{"compound": "1L SnO contacted by AuAl2(111)", "method": "ML-r²SCAN+rVV10 with HSE06 band edges", "remark": "this method failed a lab check", "n-type Schottky barrier [eV]": 1.62}
{"compound": "1L WSSe (S side down) contacted by TaN(110)", "method": "ML-r²SCAN+rVV10 with HSE06 band edges", "remark": "this method failed a lab check", "n-type Schottky barrier [eV]": 0.46}
{"compound": "1L MoSi2N4 contacted by Sn(100)", "method": "ML-r²SCAN+rVV10 with HSE06 band edges", "remark": "this method failed a lab check", "n-type Schottky barrier [eV]": 0.44}
{"compound": "1L Bi2Te3 contacted by Ag(110)", "method": "ML-r²SCAN+rVV10 with HSE06 band edges", "remark": "this method failed a lab check", "n-type Schottky barrier [eV]": -0.84}
{"compound": "1L BiOBr contacted by PtTe", "method": "ML-r²SCAN+rVV10 with HSE06 band edges", "remark": "this method failed a lab check", "n-type Schottky barrier [eV]": -0.04}
{"compound": "1L MoSe2 contacted by Ag(111)", "method": "ML-r²SCAN+rVV10 with HSE06 band edges", "remark": "this method failed a lab check", "n-type Schottky barrier [eV]": 0.46}
{"compound": "1L α-In2Se3 (tetrahedral In down) contacted by Ga(010)", "method": "ML-r²SCAN+rVV10 with HSE06 band edges", "remark": "this method failed a lab check", "n-type Schottky barrier [eV]": 0.32}
{"compound": "1L PbI2 contacted by RhTe2", "method": "ML-r²SCAN+rVV10 with HSE06 band edges", "remark": "this method failed a lab check", "n-type Schottky barrier [eV]": 0.78}
{"compound": "1L SnO contacted by Au(100)", "method": "ML-r²SCAN+rVV10 with HSE06 band edges", "remark": "this method failed a lab check", "n-type Schottky barrier [eV]": 1.57}
{"compound": "1L phosphorene contacted by Ca2N", "method": "ML-r²SCAN+rVV10 with HSE06 band edges", "remark": "this method failed a lab check", "n-type Schottky barrier [eV]": 0.34}
{"compound": "1L SnS contacted by ZrSiSe", "method": "ML-r²SCAN+rVV10 with HSE06 band edges", "remark": "this method failed a lab check", "n-type Schottky barrier [eV]": 1.71}
{"compound": "1L PbI2 contacted by Co(0001)", "method": "ML-r²SCAN+rVV10 with HSE06 band edges", "remark": "this method failed a lab check", "n-type Schottky barrier [eV]": -0.04}
{"compound": "1L WSi2N4 contacted by TaC(100)", "method": "ML-r²SCAN+rVV10 with HSE06 band edges", "remark": "this method failed a lab check", "n-type Schottky barrier [eV]": 0.39}
{"compound": "1L MoSe2 contacted by ZrN(100)", "method": "ML-r²SCAN+rVV10 with HSE06 band edges", "remark": "this method failed a lab check", "n-type Schottky barrier [eV]": 0.33}
{"compound": "1L arsenene contacted by Zr(0001)", "method": "ML-r²SCAN+rVV10 with HSE06 band edges", "remark": "this method failed a lab check", "n-type Schottky barrier [eV]": 1.12}
{"compound": "monolayer GaS on Zn(10-10)", "method": "ML-r²SCAN+rVV10 with HSE06 band edges", "remark": "this method failed a lab check", "n-type Schottky barrier [eV]": 0.74}